Estimates for ideal, clean interfaces

estimated r2SCAN+rVV10 gives Cmcm YGe(001) on Pm-3n Nb3Sn(100) a work per unit area to separate the interface into two free surfaces of 2.85 J/m^2.
estimated r2SCAN+rVV10 gives TiS2(0001) covered by SrF2(111) a work per unit area to separate the interface into two free surfaces of 0.25 J/m^2.